# Approximate values from a learned model for materials that may not exist

We ran ML-r2SCAN with HSE06's shift on melt-quenched amorphous Sn<sub>0.48</sub>Al<sub>0.35</sub>In<sub>0.11</sub>Ge<sub>0.06</sub>O<sub>1.77</sub> (remark: a learned potential made the glass; this method failed a lab check) and found that its predicted E<sub>Tauc</sub> is 2.9 eV.

We ran ML-r2SCAN with HSE06's shift on melt-quenched amorphous As<sub>11</sub>Ge<sub>6</sub>Sb<sub>18</sub>Se<sub>65</sub> (remark: a learned potential made the glass; this method failed a lab check) and found that its predicted E<sub>Tauc</sub> is 1.5 eV.

We ran ML-r2SCAN with HSE06's shift on melt-quenched amorphous As<sub>37</sub>Si<sub>16</sub>Te<sub>47</sub> (remark: a learned potential made the glass; this method failed a lab check) and found that its predicted E<sub>Tauc</sub> is 0.9 eV.

We ran ML-r2SCAN with HSE06's shift on amorphous Zn61Si15W15Sn9 oxide (remark: a learned potential made the glass; this method failed a lab check) and found that its predicted E<sub>Tauc</sub> is 3.8 eV.

We ran ML-r2SCAN with HSE06's shift on melt-quenched amorphous Ta<sub>0.75</sub>La<sub>0.12</sub>Zr<sub>0.13</sub>O<sub>2.315</sub> (remark: a learned potential made the glass; this method failed a lab check) and found that its predicted E<sub>Tauc</sub> is 4.8 eV.

When melt-quenched amorphous B<sub>0.46</sub>Sn<sub>0.32</sub>Y<sub>0.22</sub>O<sub>x</sub>N<sub>y</sub> (N/(N+O) = 0.48) is calculated with ML-r2SCAN with HSE06's shift (remark: a learned potential made the glass; this method failed a lab check), the predicted E<sub>Tauc</sub> is 3.0 eV.

We ran ML-r2SCAN with HSE06's shift on melt-quenched amorphous Ge<sub>5</sub>Sb<sub>5</sub>Sn<sub>12</sub>Te<sub>78</sub> (remark: a learned potential made the glass; this method failed a lab check) and found that its predicted E<sub>Tauc</sub> is 0.3 eV.

We ran ML-r2SCAN with HSE06's shift on amorphous Ca69Si28B3 oxide (remark: a learned potential made the glass; this method failed a lab check) and found that its predicted E<sub>Tauc</sub> is 5.5 eV.

We ran ML-r2SCAN with HSE06's shift on melt-quenched amorphous Si<sub>0.61</sub>Hf<sub>0.24</sub>Zr<sub>0.15</sub>O<sub>2</sub> (remark: a learned potential made the glass; this method failed a lab check) and found that its predicted E<sub>Tauc</sub> is 5.9 eV.

When amorphous Ge17Se52Te31 is calculated with ML-r2SCAN with HSE06's shift (remark: a learned potential made the glass; this method failed a lab check), the predicted E<sub>Tauc</sub> is 1.1 eV.

We ran ML-r2SCAN with HSE06's shift on melt-quenched amorphous Ga<sub>0.85</sub>La<sub>0.15</sub>O<sub>1.5</sub> (remark: a learned potential made the glass; this method failed a lab check) and found that its predicted E<sub>Tauc</sub> is 3.9 eV.

We ran ML-r2SCAN with HSE06's shift on amorphous In77Ga11W12 oxide (remark: a learned potential made the glass; this method failed a lab check) and found that its predicted E<sub>Tauc</sub> is 2.9 eV.

When melt-quenched amorphous Ge<sub>24</sub>Se<sub>43</sub>Te<sub>33</sub> is calculated with ML-r2SCAN with HSE06's shift (remark: a learned potential made the glass; this method failed a lab check), the predicted E<sub>Tauc</sub> is 1.1 eV.

When melt-quenched amorphous Si<sub>0.73</sub>La<sub>0.27</sub>O<sub>x</sub>N<sub>y</sub> (N/(N+O) = 0.35) is calculated with ML-r2SCAN with HSE06's shift (remark: a learned potential made the glass; this method failed a lab check), the predicted E<sub>Tauc</sub> is 4.9 eV.

We ran ML-r2SCAN with HSE06's shift on melt-quenched amorphous Lu<sub>0.67</sub>Hf<sub>0.16</sub>Zr<sub>0.12</sub>Si<sub>0.05</sub>O<sub>1.665</sub> (remark: a learned potential made the glass; this method failed a lab check) and found that its predicted E<sub>Tauc</sub> is 5.3 eV.

We ran ML-r2SCAN with HSE06's shift on melt-quenched amorphous Si<sub>0.54</sub>B<sub>0.32</sub>Zr<sub>0.14</sub>O<sub>1.84</sub> (remark: a learned potential made the glass; this method failed a lab check) and found that its predicted E<sub>Tauc</sub> is 6.1 eV.